Estimates, from a fitted model

Each compound, then its ML-estimated Debye characteristic temperature [kelvin]
CsTb2S6 240
Sr10Sc3Al18 340
KP2 244
Li0.3Br0.25Cl0.75S2 180
Lu7Cu2Te2 204
MgPd1.25Cl0.25F0.75 289
Li3Re7 337
Ca2AgGe3 301
MnPdSb3 198
Cs6GaAs3 121
TaSi2Ir2 265
hexagonal SrCo2 (P6_3/mmc, no. 194) 235
AgCu3Ru4O12 469
Zn0.9Cd0.1S 325
Ho2Ni3Ru6 315
CaV3P 396